Surrogate-model predictions

| crystal | theory | remark | result |
|---|---|---|---|
| Cs₂Se₃(010)/LaCuOS(001) junction | surrogate r2SCAN+rVV10 | - | ideal work of separation (W_sep) 0.94 J m⁻² |
| Hf(101̄1)/NiSi(111) junction | surrogate r2SCAN+rVV10 | - | ideal work of separation (W_sep) 5.08 J m⁻² |
| Co₂Si(001)/ScAs(100) junction | surrogate r2SCAN+rVV10 | - | ideal work of separation (W_sep) 1.9 J m⁻² |
| La(001) on a TiO2-ended cubic perovskite-structured BaTiO₃(001) substrate | surrogate r2SCAN+rVV10 | this method failed a lab check: a work of adhesion's change between two substrates | separation work 2.54 J m⁻² |
| As₂Te₃(001)/SrF₂(111) junction | surrogate r2SCAN+rVV10 | - | ideal work of separation (W_sep) 0.24 J m⁻² |
| Ti₃AlC(110)/LaYO₃(001) junction | surrogate r2SCAN+rVV10 | this method failed a lab check: work of separation | ideal work of separation (W_sep) 2.36 J m⁻² |
| NbIr₃(111)/K₃As(0001) junction | surrogate r2SCAN+rVV10 | this method failed a lab check: work of separation | ideal work of separation (W_sep) 1.35 J m⁻² |
| Pm-3m FeNi3(111) on R-3c InF3(0001) | surrogate r2SCAN+rVV10 | this method failed a lab check: work of separation | ideal work of separation (W_sep) 1.05 J m⁻² |